Properties predicted by machine learning (not calculations)

(210)-oriented cubic F6KRb2Sc surface (space group #225) by ML-r²SCAN → ionization energy 7.01 eV
Na2Fe3SbO8 (space group P63mc), (11-20) surface by ML-r2SCAN+U → ionization energy 5.45 eV
(100)-oriented tetragonal zirconium orthosilicate surface (space group #141) by ML-r²SCAN → ionization energy 7.75 eV
(001)-oriented tetragonal Ga2O5Ti surface (space group #141) by ML-r²SCAN → ionization energy 7.27 eV
(101)-oriented tetragonal AgIn2LiS4 surface (space group #82) by ML-r2SCAN+rVV10 → ionization energy 5.91 eV
(310)-oriented tetragonal RbSTeY surface (space group #122) by ML-r²SCAN → ionization energy 4.49 eV
CsRuClO6 (space group C2), (101) surface by ML-r2SCAN+U+rVV10 → ionization energy 5.88 eV
ZrSeSI2 (space group P-1), (001) surface by ML-r2SCAN+rVV10 → ionization energy 5.83 eV
(001)-oriented monoclinic S2SiZn2 surface (space group #8) by ML-r2SCAN+rVV10 → ionization energy 5.25 eV
ZnSc2Ga2S7 (space group P63mc), (10-10) surface by ML-r²SCAN → ionization energy 5.97 eV
(-111)-oriented triclinic Cl5O12Pr5SrW2 surface (space group #1) by ML-r2SCAN+rVV10 (remark: 4f levels left out) → ionization energy 6.59 eV
(001)-oriented monoclinic Bi2Ga3N10P2Sb3 surface (space group #3) by ML-r2SCAN+rVV10 → ionization energy 4.54 eV
(010)-oriented monoclinic Ba3LaLiN6Si2 surface (space group #9) by ML-r²SCAN → ionization energy 1.90 eV
AlP (space group Pbam), (100) surface by ML-r2SCAN+rVV10 → ionization energy 6.00 eV
(01-1)-oriented triclinic BrS3Te2 surface (space group #2) by ML-r2SCAN+rVV10 → ionization energy 5.94 eV
(011)-oriented monoclinic Ag3S4U surface (space group #13) by ML-r²SCAN → ionization energy 5.58 eV
(010)-oriented monoclinic Ag2AlO12V3Zn2 surface (space group #9) by ML-GGA-PBEsol → ionization energy 6.51 eV
(010)-oriented orthorhombic Mn8O6Si surface (space group #31) by ML-r²SCAN → ionization energy 3.94 eV
(11-20)-oriented trigonal Hf5O36PtSr24 surface (space group #147) by ML-r²SCAN → ionization energy 3.53 eV
Ba3In2O5F2 (space group I4/mmm), (001) surface by ML-r²SCAN → ionization energy 3.45 eV
(110)-oriented orthorhombic Cs2Cu2S4Sn surface (space group #72) by ML-r²SCAN → ionization energy 3.62 eV
(010)-oriented orthorhombic CsKN2RaSr surface (space group #26) by ML-r²SCAN → ionization energy 1.58 eV
NaLaTe2 (space group R-3m), (10-14) surface by ML-r²SCAN → ionization energy 5.03 eV
(21-30)-oriented hexagonal CaOSeZn surface (space group #186) by ML-r²SCAN → ionization energy 5.18 eV
(110)-oriented tetragonal silver indium diselenide surface (space group #122) by ML-r2SCAN+rVV10 → ionization energy 5.82 eV
(011)-oriented orthorhombic C6H2CaO4S surface (space group #57) by ML-r²SCAN → ionization energy 5.92 eV
Na4LiB3O7 (space group P4mm), (001) surface by ML-r²SCAN → ionization energy 3.94 eV
(010)-oriented orthorhombic MoN4Na3 surface (space group #31) by ML-r2SCAN+U+rVV10 → ionization energy 3.12 eV
(110)-oriented monoclinic Ba2O6PaRb3 surface (space group #12) by ML-r²SCAN → ionization energy 2.88 eV
(100)-oriented orthorhombic Ca3CdO4 surface (space group #59) by ML-r²SCAN → ionization energy 4.42 eV
Li2PbSiSe2S2 (space group C2), (101) surface by ML-r²SCAN → ionization energy 5.59 eV
(111)-oriented monoclinic B7O12Y surface (space group #15) by ML-r²SCAN → ionization energy 7.21 eV